# Estimates from a network trained on simulations

ML-r²SCAN predicts that the (111) facet of Pt₄Pd₃Zn₃YLa (No. 129) has a work function of 3.9 eV.
ML-r²SCAN gives a neutral Gd vacancy in CaGdMg2 (Fm-3m) (Gd-rich) an energy of formation of 1.6 eV.
ML-r²SCAN gives W₃Ag₁₀O₁₄ (No. 3) an enthalpy of formation of -1.1 eV atom⁻¹.
ML-r2SCAN+rVV10 predicts that a-(CaO)₀.₆(HfO₂)₀.₄ (remark: a learned potential made the glass) has a modulus of elasticity in tension of 93 GPa.
ML-r2SCAN+rVV10 gives Rb3GdP2S8 (C2/c) (remark: without LO-TO splitting) an ω_max(Γ) of 615 cm⁻¹.
ML-HSE predicts that InAgNaBr₄ (No. 11) has an estimated VBM–CBM gap of 1.6 eV.
ML-r2SCAN with hybrid band edges gives the Ge/Nd₀.₇Si₀.₃O₁.₆₅ interface (remark: a learned potential made the glass; this method failed a lab check; 4f levels left out) a conduction-band offset (Nd₀.₇Si₀.₃O₁.₆₅ minus Ge) of 3.1 eV.
ML-r²SCAN gives the (21-31) surface of ScVGe (P-62m) a work function of 3.8 eV.
ML-r²SCAN predicts that HfCoLa₂O₆ (No. 186) has a valence-band hole effective mass of 10 m0.
ML-r2SCAN+rVV10 with HSE06 band edges gives a fcc Pd(100)/sillenite Bi₁₂SiO₂₀(100) stack (remark: this method failed a lab check) an n-type Schottky barrier height of 1.4 eV.
ML-r2SCAN+rVV10 gives Al₂Be₃Cu₁₆ (No. 157) an estimated VBM–CBM gap of 0.0 eV.
ML-HSE predicts that GaCs₄Sb₃S₂₄ (No. 31) has an optical dielectric constant of 4.5.